Rough figures, taken from calculations and perturbed at random.

The approximate DFT (r2SCAN) prediction for the metastable transition level above valence band (-1/-2) of B on Be's site next to a vacancy of Be in wurtzite BeO (P63mc) is 8.39 eV.
Method: approximate hybrid DFT (HSE06); property: migration barrier (in all three dimensions); structure: interstitial molybdenum (Moᵢ) diffusion in cuprite copper(I) oxide (doubly positive) (remark: The search reached its limit of time before it had tried every likely hop, so a lower path is likelier than usual); value: 0.90 eV.
Our approximate DFT (r2SCAN) estimate of the segregation energy per defect for W Σ7(123) GB + F_i (site 1) is -3.91 eV.
Method: approximate HSE06+SOC; property: electron barrier from the first layer into the second; structure: the AlAs₀.₁₈₇₅P₀.₂₅Sb₀.₅₆₂₅/In₀.₉₃₇₅Al₀.₀₆₂₅P interface, (001) orientation, at the in-plane lattice constant of InP; value: -0.6 eV.
